ML-HSE06+SOC gives Al0.25Ga0.75As/In0.4375Ga0.5625P on In0.1875Ga0.8125P(001) (remark: this method failed a lab check) a band offset CBM(In0.4375Ga0.5625P) − CBM(Al0.25Ga0.75As) of -0.03 eV. ML-HSE06+SOC gives the Zn0.375Cd0.625Se–Hg0.125Zn0.4375Cd0.0625Mg0.375Se heterointerface grown on InP(001) (remark: this method failed a lab check) a band offset CBM(Hg0.125Zn0.4375Cd0.0625Mg0.375Se) − CBM(Zn0.375Cd0.625Se) of 0.31 eV. ML-HSE06+SOC gives the Cd0.0625Mg0.9375S–CdS0.5Se0.5 heterointerface grown on GaAs(001) (remark: this method failed a lab check) a band offset CBM(CdS0.5Se0.5) − CBM(Cd0.0625Mg0.9375S) of -1.32 eV. ML-HSE06+SOC gives the ZnS0.5Te0.5–zinc selenide heterointerface grown on InP(001) (remark: this method failed a lab check) a band offset CBM(ZnSe) − CBM(ZnS0.5Te0.5) of -0.39 eV. ML-HSE06+SOC gives Al0.25Ga0.75As0.6875P0.3125/Al0.3125Ga0.6875P0.6875Sb0.3125 on Al0.5625Ga0.4375As(001) (remark: this method failed a lab check) a band offset CBM(Al0.3125Ga0.6875P0.6875Sb0.3125) − CBM(Al0.25Ga0.75As0.6875P0.3125) of -0.05 eV. ML-HSE06+SOC predicts that the magnesium selenide–In0.25Al0.75As0.75Sb0.25 heterointerface grown on AlSb(001) (remark: this method failed a lab check) has a band offset CBM(In0.25Al0.75As0.75Sb0.25) − CBM(MgSe) of -0.21 eV. ML-HSE06+SOC predicts that the Al0.25Ga0.75Sb–Al0.0625Ga0.9375Sb heterointerface grown on In0.25Al0.75Sb(001) (remark: this method failed a lab check) has a band offset CBM(Al0.0625Ga0.9375Sb) − CBM(Al0.25Ga0.75Sb) of -0.17 eV. ML-HSE06+SOC gives the AlAs0.5625P0.4375–In0.25Al0.75P heterointerface grown on GaAs(001) (remark: this method failed a lab check) a band offset CBM(In0.25Al0.75P) − CBM(AlAs0.5625P0.4375) of 0.00 eV. ML-HSE06+SOC predicts that the In0.1875Ga0.8125Sb–InAs0.4375P0.5625 heterointerface grown on InAs(110) (remark: this method failed a lab check) has a band offset CBM(InAs0.4375P0.5625) − CBM(In0.1875Ga0.8125Sb) of -0.70 eV. ML-HSE06+SOC predicts that the In0.5Ga0.5As–Zn0.0625Mg0.9375Se heterointerface grown on InP(001) (remark: this method failed a lab check) has a band offset CBM(Zn0.0625Mg0.9375Se) − CBM(In0.5Ga0.5As) of 0.98 eV. ML-HSE06+SOC gives the In0.3125Al0.6875P–In0.125Al0.875As0.75P0.25 heterointerface grown on GaAs(001) (remark: this method failed a lab check) a band offset CBM(In0.125Al0.875As0.75P0.25) − CBM(In0.3125Al0.6875P) of 0.12 eV. ML-HSE06+SOC predicts that the In0.8125Ga0.1875As–aluminum antimonide heterointerface grown on InP(001) (remark: this method failed a lab check) has a band offset CBM(AlSb) − CBM(In0.8125Ga0.1875As) of 1.00 eV. ML-HSE06+SOC gives the Si0.375Ge0.625–Si0.34375Ge0.65625 heterointerface grown on Si(001) (remark: this method failed a lab check) a band offset CBM(Si0.34375Ge0.65625) − CBM(Si0.375Ge0.625) of 0.02 eV. ML-HSE06+SOC gives the In0.25Al0.375Ga0.375As–AlAs0.6875Sb0.3125 heterointerface grown on InP(110) (remark: this method failed a lab check) a band offset CBM(AlAs0.6875Sb0.3125) − CBM(In0.25Al0.375Ga0.375As) of 0.50 eV. ML-HSE06+SOC gives MgSe/Cd0.3125Mg0.6875Se0.625Te0.375 on Al0.9375Ga0.0625As(110) (remark: this method failed a lab check) a band offset CBM(Cd0.3125Mg0.6875Se0.625Te0.375) − CBM(MgSe) of -0.41 eV. ML-HSE06+SOC gives the ZnS0.3125Se0.6875–Cd0.5625Mg0.4375S0.0625Se0.9375 heterointerface grown on GaAs(001) (remark: this method failed a lab check) a band offset CBM(Cd0.5625Mg0.4375S0.0625Se0.9375) − CBM(ZnS0.3125Se0.6875) of -0.39 eV. ML-HSE06+SOC gives the In0.4375Al0.5625As0.25P0.75–In0.75Al0.25P heterointerface grown on GaAs(001) (remark: this method failed a lab check) a band offset CBM(In0.75Al0.25P) − CBM(In0.4375Al0.5625As0.25P0.75) of 0.02 eV. ML-HSE06+SOC gives the In0.1875Ga0.8125As–Zn0.875Cd0.125S0.5Te0.5 heterointerface grown on CdS(001) (remark: this method failed a lab check) a band offset CBM(Zn0.875Cd0.125S0.5Te0.5) − CBM(In0.1875Ga0.8125As) of 0.73 eV. ML-HSE06+SOC predicts that the InAs0.625P0.375–In0.9375Ga0.0625As0.3125P0.6875 heterointerface grown on GaAs(001) (remark: this method failed a lab check) has a band offset CBM(In0.9375Ga0.0625As0.3125P0.6875) − CBM(InAs0.625P0.375) of 0.15 eV. ML-HSE06+SOC predicts that the germanium–Si0.84375Ge0.15625 heterointerface grown on Si0.25B0.75(110) (remark: this method failed a lab check) has a band offset CBM(Si0.84375Ge0.15625) − CBM(Ge) of -0.23 eV. ML-HSE06+SOC predicts that GaP0.4375Sb0.5625/In0.3125Al0.6875As on InAs0.5P0.5(001) (remark: this method failed a lab check) has a band offset CBM(In0.3125Al0.6875As) − CBM(GaP0.4375Sb0.5625) of 0.12 eV. ML-HSE06+SOC gives the silicon–Si0.75Ge0.25 heterointerface grown on Si0.03125Ge0.96875(110) (remark: this method failed a lab check) a band offset CBM(Si0.75Ge0.25) − CBM(Si) of 0.14 eV. ML-HSE06+SOC predicts that the In0.25Ga0.75As0.0625Sb0.9375–In0.4375Al0.5625As0.4375Sb0.5625 heterointerface grown on InP(001) (remark: this method failed a lab check) has a band offset CBM(In0.4375Al0.5625As0.4375Sb0.5625) − CBM(In0.25Ga0.75As0.0625Sb0.9375) of 0.17 eV. ML-HSE06+SOC predicts that the GaAs0.5Sb0.5–In0.4375Ga0.5625As0.5625Sb0.4375 heterointerface grown on InP(110) (remark: this method failed a lab check) has a band offset CBM(In0.4375Ga0.5625As0.5625Sb0.4375) − CBM(GaAs0.5Sb0.5) of -0.14 eV. ML-HSE06+SOC gives the Zn0.4375Cd0.5625Se–CdS0.625Te0.375 heterointerface grown on GaSb(110) (remark: this method failed a lab check) a band offset CBM(CdS0.625Te0.375) − CBM(Zn0.4375Cd0.5625Se) of 0.11 eV. ML-HSE06+SOC gives the In0.875Ga0.125P0.4375Sb0.5625–gallium arsenide heterointerface grown on GaSb(001) (remark: this method failed a lab check) a band offset CBM(GaAs) − CBM(In0.875Ga0.125P0.4375Sb0.5625) of -0.31 eV. ML-HSE06+SOC gives the Al0.0625Ga0.9375As0.125Sb0.875–CdSe0.625Te0.375 heterointerface grown on InAs0.25P0.75(110) (remark: this method failed a lab check) a band offset CBM(CdSe0.625Te0.375) − CBM(Al0.0625Ga0.9375As0.125Sb0.875) of -0.54 eV. ML-HSE06+SOC gives the In0.1875Ga0.8125As–AlAs0.5Sb0.5 heterointerface grown on GaAs(001) (remark: this method failed a lab check) a band offset CBM(AlAs0.5Sb0.5) − CBM(In0.1875Ga0.8125As) of 0.23 eV. ML-HSE06+SOC predicts that the aluminum arsenide–Al0.9375Ga0.0625P heterointerface grown on GaP(110) (remark: this method failed a lab check) has a band offset CBM(Al0.9375Ga0.0625P) − CBM(AlAs) of 0.10 eV. ML-HSE06+SOC predicts that the aluminum arsenide–In0.375Ga0.625P heterointerface grown on In0.962Ga0.038P(001) (remark: this method failed a lab check) has a band offset CBM(In0.375Ga0.625P) − CBM(AlAs) of -0.08 eV. ML-HSE06+SOC predicts that the Hg0.6875Cd0.3125Te–Zn0.4375Cd0.0625Mg0.5Te heterointerface grown on CdTe(001) (remark: this method failed a lab check) has a band offset CBM(Zn0.4375Cd0.0625Mg0.5Te) − CBM(Hg0.6875Cd0.3125Te) of 1.44 eV. ML-HSE06+SOC predicts that In0.5Ga0.5As0.8125P0.1875/In0.8125Al0.1875P on InP(001) (remark: this method failed a lab check) has a band offset CBM(In0.8125Al0.1875P) − CBM(In0.5Ga0.5As0.8125P0.1875) of 0.45 eV.